non-crystalline La0.59Sr0.31B0.1O1.34
functional: ML-r²SCAN+rVV10
remark: a learned potential made the glass
mass density (ρ): 5.46 g/cm³

non-crystalline B0.57W0.32Mo0.06Nb0.05
functional: ML-DFT (r2SCAN)
remark: a learned potential made the glass
mass density (ρ): 11.81 g/cm³

non-crystalline hafnium zirconium magnesium strontium oxynitride (Hf0.36Zr0.35Mg0.15Sr0.14O1.08N0.42)
functional: ML-r²SCAN+rVV10
remark: a learned potential made the glass
mass density (ρ): 6.63 g/cm³

amorphous Hf7Se61Te32
functional: ML-r²SCAN+rVV10
remark: a learned potential made the glass
mass density (ρ): 5.12 g/cm³